Output of a DFT surrogate for possibly hypothetical materials:

ML-r²SCAN+rVV10 with HSE06 band edges run on rhombohedral LiCoO2(10-14)/orthorhombic Mg2SiO4(100) heterostructure finished: valence offset (film less substrate) = 1.30 eV
ML-r²SCAN+rVV10 with HSE06 band edges run on orthorhombic GeSe(100)/monoclinic Te2O5(001) heterostructure finished: valence offset (film less substrate) = 2.87 eV
ML-r²SCAN+rVV10 with HSE06 band edges run on cubic RbGeI3(100)/rhombohedral LiCoO2(10-14) heterostructure finished: valence offset (film less substrate) = 2.06 eV
ML-r²SCAN+rVV10 with HSE06 band edges run on tetragonal MgF2(110)/tetragonal MnF2(100) heterostructure finished: valence offset (film less substrate) = -3.22 eV
ML-r²SCAN+rVV10 with HSE06 band edges run on P42/mcm AgTaF6(110) on R-3 ZnTiO3(0001) finished: valence offset (film less substrate) = 0.05 eV
ML-r²SCAN+rVV10 with HSE06 band edges run on F-43m ZnS(110) on Ia-3 La2O3(110) finished: valence offset (film less substrate) = 1.40 eV
ML-r²SCAN+rVV10 with HSE06 band edges run on orthorhombic Ca3VN3(100)/trigonal Ag2BaS2(0001) heterostructure finished: valence offset (film less substrate) = 1.22 eV
ML-r²SCAN+rVV10 with HSE06 band edges run on tetragonal PbTiO3(100)/orthorhombic BaTiO3(010) heterostructure finished: valence offset (film less substrate) = 1.19 eV
ML-r²SCAN+rVV10 with HSE06 band edges run on Imma SiB3(100) on P213 FeSi(110), fit 3 finished: valence offset (film less substrate) = -0.57 eV
ML-r²SCAN+rVV10 with HSE06 band edges run on orthorhombic SrHfO3(001)/cubic Si(111) heterostructure, coincidence cell 2 finished: valence offset (film less substrate) = -4.06 eV
ML-r²SCAN+rVV10 with HSE06 band edges run on P63mc GaN(11-20) on R-3 BaSnF6(10-10) finished: valence offset (film less substrate) = 4.58 eV
ML-r²SCAN+rVV10 with HSE06 band edges run on Fdd2 Au2O3(010) on Pnnm OsP2(101) finished: valence offset (film less substrate) = -0.85 eV
ML-r²SCAN+rVV10 with HSE06 band edges run on cubic HfO2(111)/trigonal CaMg2As2(0001) heterostructure finished: valence offset (film less substrate) = -3.96 eV
ML-r²SCAN+rVV10 with HSE06 band edges run on R-3m TlBiTe2(10-14) on Pm-3m TlCl(110) finished: valence offset (film less substrate) = 1.44 eV
ML-r²SCAN+rVV10 with HSE06 band edges run on Fd-3m Ge(100) on F-43m YNiBi(110) finished: valence offset (film less substrate) = 0.00 eV
ML-r²SCAN+rVV10 with HSE06 band edges run on F-43m InSb(110) on F-43m TiNiSn(110) finished: valence offset (film less substrate) = -0.08 eV